ML estimates for known or invented materials:

| crystal | theory | remark | threshold voltage shift [V] |
|---|---|---|---|
| amorphous SiO2/HfO2 with an oxide layer of Ta, at 10.9×10¹⁴ cations/cm² | ML-DFT (r2SCAN) | a learned potential made the glass; this method failed a lab check; the HfO2 is largely crystalline | -0.220 |